Surrogate-model predictions

HfO2 (P21/c), Cr migration by the interstitial mechanism, monoclinic, charge +2
functional: ML-predicted r2SCAN meta-GGA
migration barrier: 2.88 eV